Estimates for ideal, clean interfaces

Crystal  Theory  Remark  Work of separation [J/m²]
film of fcc Pt (110) on tetragonal V$_{5}$Si$_{3}$ (100)  ML-r2SCAN+rVV10  -  5.9
I4/mmm ZrH2(101) on P-421c Pd4S(100)  ML-r2SCAN+rVV10  -  3.1
film of fcc Al (111) on palmierite-type Ba$_{3}$V$_{2}$O$_{8}$ (0001)  ML-r2SCAN+rVV10  this method failed a lab check: work of separation  0.3
film of hexagonal C (0001) on hexagonal PtSb (10$\bar{1}$1)  ML-r2SCAN+rVV10  -  0.4
La (111)/rutile-type TiO$_{2}$ (110)  ML-r2SCAN+rVV10  this method failed a lab check: a work of adhesion's change between two substrates  2.7
film of monoclinic CuAl (001) on orthorhombic AlO$_{2}$H (100)  ML-r2SCAN+rVV10  this method failed a lab check: work of separation  0.7
film of monoclinic NbTe$_{2}$ (20$\bar{1}$) on tetragonal Ni$_{2}$B (110)  ML-r2SCAN+rVV10  -  1.8
film of rhombohedral As (0001) on hexagonal Nb$_{3}$S$_{4}$ (11$\bar{2}$0)  ML-r2SCAN+rVV10  -  0.5
Ag (001)/Y-terminated YB$_{2}$ (0001)  ML-r2SCAN+rVV10  this method has passed no lab check, and failed one on pairs that react  2.4
film of cubic TaN (100) on trirutile MgTa$_{2}$O$_{6}$ (100)  ML-r2SCAN+rVV10  this method failed a lab check: work of separation  2.1
film of rock-salt TbAs (100) on cubic ScAl$_{3}$ (100)  ML-r2SCAN+rVV10  -  1.9
Y(0001) on IrSi(011) (MnP structure)  ML-r2SCAN+rVV10  this method has passed no lab check, and failed one on pairs that react  3.9
Cmcm HfSi2(010) on Fm-3m Rb2TeCl6(111)  ML-r2SCAN+rVV10  this method failed a lab check: work of separation  1.7
Ca (111)/LiGaO$_{2}$ (100)  ML-r2SCAN+rVV10  this method failed a lab check: a work of adhesion's change between two substrates  2.3
Pm-3m Ti3AlC(110) on Pnma YCrO3(100)  ML-r2SCAN+rVV10  this method failed a lab check: work of separation  3.3
film of tetragonal FePt (001) on cubic BaSnO$_{3}$ (100)  ML-r2SCAN+rVV10  this method failed a lab check: work of separation  2.2